Estimates, from a fitted model

For each compound: ML-estimated static relative permittivity; ML-estimated Debye temperature Θ_D [K]; ML-estimated band gap [eV]
NdSr2NbO6: 30.7, 418, 3.9
Ba2MnBi2O7: 29.9, 262, 1.9
CoBiF6: 9.9, 243, 2.7
CaCeO₃: 21.5, 452, 3.9
Fe0.16In1.84O3: 13.7, 421, 3.0
Eu₀.₉₂Gd₀.₀₈O₀.₉₆: 27.9, 339, 1.0
Na₂Mg₃H₈S₄O₁₆: 6.1, 483, 7.3
Cu₈Fe₂O₅(TaO₄)₄: 21.0, 385, 2.0
GdCrS3: 20.9, 356, 1.1
La₀.₁₄Ca₀.₈₆MnO₃: 32.7, 622, 1.5
I₃NbO (P4̄2₁m): 10.5, 139, 1.1
FePO3: 7.8, 490, 3.3
Gd₂CrGaO₆: 17.7, 483, 3.5
Ni₂Br₂O: 6.2, 212, 2.6
Sr3Nd0.9Sm0.1Nb3O12 (R-3): 33.6, 428, 4.2
CsHW₂O₇ (P1̄): 15.8, 236, 3.7
SrSb₂H₂O₇: 11.9, 401, 3.8
La₁.₂₈Nd₀.₇₂O₃ (Ia3̄): 16.5, 348, 4.8
LiBi(CrO4)2: 24.3, 337, 2.1
Li₃Bi₀.₀₂₇₇B₀.₀₃₁₃SbO₄.₀₈₉: 11.4, 528, 4.4
MnAlCdF₇: 7.0, 390, 5.8
CsCoZnTaO5: 12.9, 307, 2.9
MnV₄O₁₁: 13.0, 446, 1.5
Sr₉Ce₂Ge₁₂O₃₆: 10.3, 416, 4.7
Al₀.₆In₀.₄As: 12.1, 312, 1.8
Ba₂.₅₅Ca₀.₄₅Ta₂NiO₉: 25.3, 423, 3.8
Te₀.₈S₀.₂: 32.5, 153, 0.67
La₂SnPbO₆: 34.4, 351, 3.1
gallium orthovanadate: 10.5, 514, 3.0
Cd₃FeFO₄ (Pnma): 15.7, 339, 2.4
BaSn₃PtO₉: 13.5, 381, 2.4
MgTiCrO₆: 10.9, 480, 2.2